Read every value below as a machine-learned estimate of what the stated method would give, not as a calculation or measurement. Some random noise has been added.

With the estimated HSE06 functional, the pair stabilization energy (energy saved by combining two neutral defects into a neutral complex) for a complex of the Ru interstitial and Pd occupying one Si site at nearest-neighbour separation in SiGe (F-43m) works out to 1.9 eV.
Going by estimated HSE06, the total association energy (energy released when the vacancy and all dopants come together, all species neutral) for a vacancy with two B and two In on neighbouring lattice sites in silicon should be 4.79 eV.
Within the estimated HSE06 approximation, the incremental interstitial binding energy for the B_i defect bound to a vacancy with four P on neighbouring lattice sites in germanium (remark: all defects neutral) takes the value 2.9 eV.
In the estimated HSE06 description of W substituting for Ge and W on the Ge sublattice on neighbouring sites in germanium, the pair dissociation energy (energy needed to split the neutral pair into isolated neutral defects) is 1.37 eV.
If you need the defect-defect binding energy for the nearest-neighbour configuration of interstitial B and the Ta-on-Ge substitution in germanium (remark: all defects neutral), estimated HSE06 gives 1.9 eV.
The estimated HSE06 result for the defect-pair binding energy (all species neutral, positive for attraction) of the nearest-neighbour configuration of Al on the Si sublattice and N at an interstitial site in silicon is 1.7 eV.
Next is interstitial Na held at the vacancy-dopant cluster N4V in Si (Fd-3m) (remark: all defects neutral), where estimated HSE06 puts the interstitial-to-cluster binding energy at about 3.6 eV.
At the estimated HSE06 level, the pair stabilization energy (energy saved by combining two neutral defects into a neutral complex) for the 1NN complex of the F-on-Si substitution with the C_i defect in SiGe is about 2.93 eV.
Here the cumulative binding energy for the AlB2V complex in germanium (remark: all defects neutral) is given by estimated HSE06 as about 0.77 eV.
